Surrogate-model predictions

At the estimated HSE06 level, interstitial Sn diffusion in SiC (P63mc) (4H, charge +1) shows an activation energy for migration of 1.73 eV.
According to estimated HSE06, the Be_Ga-Si_N complex in wurtzite GaN has a binding energy (positive if they attract) (Be_Ga(0) + Si_N(+3) + h⁺ → Be_Ga–Si_N(+4)) of 4.16 eV.
According to surrogate HSE06, the Zn_Si-Na_i pair in diamond cubic Si (Fd-3m) has an equilibrium binding energy at the conduction band's bottom of 1.12 eV.
According to estimated HSE06, a complex of Mn on the Al site and an extra, interstitial H atom in α-Al2O3 (R-3c) (remark: shallow levels aren't counted) has a 0/-2 thermodynamic level (from VBM) of 5.99 eV.
According to ML-estimated HSE06, the O-on-Hf substitution with an extra Li atom between lattice sites as its nearest neighbour in monoclinic HfO2 (P21/c) (remark: shallow levels aren't counted) has a -3/-5 thermodynamic level (from VBM) of 5.61 eV.
According to ML-HSE06, W occupying one Zr site adjacent to the Lu_Hf substitutional defect in Hf0.5Zr0.5O2 in hafnia's polar orthorhombic form, with Hf and Zr in alternate (001) planes has a pair binding energy (Lu_Hf(-1) + W_Zr(-1) → Lu_Hf–W_Zr(-2)) of -0.07 eV.
At the ML-predicted HSE06 level, a complex of Be on the Si site and C substituting for Si in α-quartz SiO2 (remark: shallow levels aren't counted) shows a ε(-1/-2) above the valence band maximum of 3.59 eV.
According to ML-estimated r2SCAN, the +2 state of Pd in interstitial configuration in ZrO2 (P42/nmc) (tetragonal) has an activation energy for migration of 2.08 eV.
At the surrogate HSE06 level, vanadium in an interstitial position paired with chlorine in an interstitial position in beta-Ga2O3 shows a binding energy (Cl_i^{+} + vanadium_i^{2+} ⇌ (Cl_i-vanadium_i)^{3+}, positive if bound) of -0.25 eV.
According to estimated HSE06, a complex of one Ta atom in place of a host Be atom and Mg on the Be sublattice at nearest-neighbour separation in wurtzite BeO (P63mc) has a binding energy (positive if they attract) (Mg_Be(-2) + Ta_Be(-2) → Mg_Be–Ta_Be(-4)) of 0.08 eV.
At the ML-estimated HSE06 level, In occupying one W site directly beside Al substituting for W in bulk 2H-WSe2 shows a charge-neutral pair binding energy of 0.63 eV.
According to surrogate HSE06, the nearest-neighbour pair of one W atom in place of a host Al atom and an extra N atom between lattice sites in wurtzite AlN (remark: shallow levels aren't counted) has a +2/+1 level below the conduction band minimum of 3.47 eV.